Approximate values from a learned model.

With ML-r2SCAN+rVV10, we obtain for trigonal Cu2Au7 (space group P-31m, #162) an enthalpy of formation of 0.00 eV atom⁻¹. With ML-DFT (r2SCAN), we obtain for tetragonal Sc5Na2Zn (space group I4/mcm, #140) an enthalpy of formation of 0.06 eV atom⁻¹. Calculations on hexagonal La5Cd4In3Bi2 (space group P6/mmm, #191) with ML-DFT (r2SCAN) yield an enthalpy of formation of -0.68 eV atom⁻¹. Calculations on Ho3Zr (space group Pnma) with ML-DFT (r2SCAN) yield an enthalpy of formation of 0.06 eV atom⁻¹. Calculations on rhombohedral YBi16Sc15O48 (space group R3, #146) with ML-r2SCANh yield an enthalpy of formation of -2.54 eV atom⁻¹. With ML-vdW-DF-cx, we obtain for trigonal Rh7Ga2 (space group P-31m, #162) an enthalpy of formation of -0.25 eV atom⁻¹. Calculations on monoclinic B2N2Se (space group P2, #3) with ML-DFT (r2SCAN) yield an enthalpy of formation of -1.08 eV atom⁻¹. Calculations on tetragonal Mg9Sc2SbS4 (space group P4/nmm, #129) with ML-DFT (r2SCAN) yield an enthalpy of formation of -0.92 eV atom⁻¹.